Estimates for ideal, clean interfaces

We ran ML-estimated r²SCAN+rVV10 on F-43m BAs(111)B on R-3m GaGeTe(0001) and found that its interfacial work of separation is 0.41 J/m^2.
We ran ML-estimated r²SCAN+rVV10 on cubic Co2MnSi(211) grown on cubic CuCl(100) (remark: this method failed a lab check: work of separation) and found that its interfacial work of separation is 1.69 J/m^2.
When hexagonal TiB2(0001) grown on cubic GaAs(111)B is calculated with ML-estimated r²SCAN+rVV10 (remark: this method failed a lab check: work of separation), the interfacial work of separation is 3.82 J/m^2.
We ran ML-estimated r²SCAN+rVV10 on tetragonal LaOBr(001) grown on hexagonal MoSe2(0001) and found that its interfacial work of separation is 0.22 J/m^2.
We ran ML-estimated r²SCAN+rVV10 on hexagonal Dy(10-10) grown on tetragonal Mn3Ga(001) and found that its interfacial work of separation is 2.63 J/m^2.
We ran ML-estimated r²SCAN+rVV10 on α-V2C(110) grown on rutile IrO2(100) and found that its interfacial work of separation is 5.95 J/m^2.
We ran ML-estimated r²SCAN+rVV10 on hexagonal WN(10-10) grown on rhombohedral Pt2Te3(0001) and found that its interfacial work of separation is 0.51 J/m^2.
When α-V3S(100) grown on zinc-blende ZnTe(110) is calculated with ML-estimated r²SCAN+rVV10 (remark: this method failed a lab check: work of separation), the interfacial work of separation is 1.51 J/m^2.
When B2 TbMg(111) grown on trigonal SiTe2(0001) is calculated with ML-estimated r²SCAN+rVV10, the interfacial work of separation is 2.81 J/m^2.
We ran ML-estimated r²SCAN+rVV10 on cubic PdCu3(111) grown on α-Ga(001) and found that its interfacial work of separation is 2.61 J/m^2.
When Pbam Y4C5(100) on I4/mcm BaTe2(101) is calculated with ML-estimated r²SCAN+rVV10 (remark: this method failed a lab check: work of separation), the interfacial work of separation is 1.61 J/m^2.
We ran ML-estimated r²SCAN+rVV10 on cubic HfN(100) grown on sodalite-type Ca4Al6O13(100) (remark: this method failed a lab check: work of separation) and found that its interfacial work of separation is 2.44 J/m^2.
When Fd-3m LaPt2(100) on Im-3m Ir3Ge7(100) is calculated with ML-estimated r²SCAN+rVV10, the interfacial work of separation is 2.59 J/m^2.
When tetragonal Mo5Si3(101) grown on monoclinic NbSb2(10-1) is calculated with ML-estimated r²SCAN+rVV10, the interfacial work of separation is 2.31 J/m^2.
We ran ML-estimated r²SCAN+rVV10 on orthorhombic ZrSi(001) grown on palmierite-type Ba3V2O8(0001) (remark: this method failed a lab check: work of separation) and found that its interfacial work of separation is 1.02 J/m^2.
When rhombohedral LaCuO3(01-12) grown on orthorhombic Ru5Si3(110) is calculated with ML-estimated r²SCAN+rVV10, the interfacial work of separation is 4.07 J/m^2.
When cubic BaNbO3(100) grown on trigonal Ag2F(10-10) is calculated with ML-estimated r²SCAN+rVV10, the interfacial work of separation is 2.13 J/m^2.
We ran ML-estimated r²SCAN+rVV10 on Pm-3m HoRh(110) on Fd-3m Bi2Ru2O7(110) and found that its interfacial work of separation is 3.66 J/m^2.
When orthorhombic SrCaGe(101) grown on tetragonal PtS(110) is calculated with ML-estimated r²SCAN+rVV10, the interfacial work of separation is 2.59 J/m^2.
When tetragonal Ta3B2(110) grown on tetragonal Nb4N5(100) is calculated with ML-estimated r²SCAN+rVV10, the interfacial work of separation is 3.89 J/m^2.
We ran ML-estimated r²SCAN+rVV10 on monoclinic MoO2(10-1) grown on trigonal HfSe2(0001) (remark: this method failed a lab check: work of separation) and found that its interfacial work of separation is 0.21 J/m^2.
When orthorhombic Co2Si(101) grown on fcc Co(100) is calculated with ML-estimated r²SCAN+rVV10, the interfacial work of separation is 4.51 J/m^2.
We ran ML-estimated r²SCAN+rVV10 on Fm-3m LiI(100) on I4/mmm Ba2HfS4(001) and found that its interfacial work of separation is 0.44 J/m^2.
When α-Ga(111) grown on orthorhombic PtSi(100) is calculated with ML-estimated r²SCAN+rVV10, the interfacial work of separation is 2.29 J/m^2.